Rough figures, taken from calculations and perturbed at random.

According to approximate HSE, the binding energy (positive if they attract) (Be_Si(-2) + O_C(+2) → Be_Si–O_C(0)) for a Be atom occupying a Si lattice site complexed with an O atom occupying a C lattice site in 4H-silicon carbide equals about 3.2 eV.
Entry for Hf in the Pt matrix (T = 550 K): approximate r²SCAN segregation energy at the deepest site = about -0.33 eV.
For AlPt on amorphous HfO2 (remark: a learned potential made the glass), the approximate r²SCAN unrelaxed work of separation is about 2.00 J/m².
Next is an Y atom occupying a Zr lattice site complexed with an interstitial F atom in m-zirconium dioxide (remark: Y_Zr–F_i can rearrange into a lower defect), where approximate HSE puts the metastable transition level above valence band (-1/-2) at 1.1 eV.
With exchange and correlation described by approximate HSE, the migration barrier (in all three dimensions) for N migration by the interstitial mechanism in GaSb (F-43m, zinc-blende, charge 0, unpaired electrons: 1) (remark: The search reached its limit of time before it had tried every likely hop, so a lower path is likelier than usual; The final single points moved r2SCAN's barrier by +0.23 eV, so it depends on the k-points, or on which electronic state a run finds) is about 0.89 eV.
This section concerns Mg_Ge or Mg_Si at the Si0.5Ge0.5/Si(111) interface (1.95×10¹⁴ atoms/cm²) (remark: the alloy is an ordered stand-in), whose segregation energy (from the interior of Si) in approximate r²SCAN is -0.44 eV.
If approximate HSE is used for an Al atom occupying a Si lattice site complexed with a Ti atom occupying a Si lattice site in 4H-silicon carbide (remark: a level of Al_Si(0) may be missing), the resulting binding energy (positive if they attract) (between neutral defects) is about -0.1 eV.
At the approximate PBE0 level, the binding energy (positive if they attract) (Zr_Hf(0) + v_O(+2) → Zr_Hf–v_O(+2)) for a Zr atom occupying a Hf lattice site complexed with a vacancy on the O sublattice in monoclinic hafnia (P21/c, no. 14) is about 0.4 eV.
For reference, the approximate PBE0 transition level above valence band (+2/+1) for Sc on Hf's site next to Y on Hf's site in monoclinic HfO2 (P21/c) (remark: the host may rearrange around Sc_Hf–Y_Hf(+2); the host may rearrange around Sc_Hf–Y_Hf(+1)) is 0.07 eV.
We report the approximate r²SCAN lowest energy found relative to the nearest pair (charge 0, 4.04 Å apart) for F on O's site next to Y on Hf's site in HfSiO4 (I41/amd) as 0.47 eV.
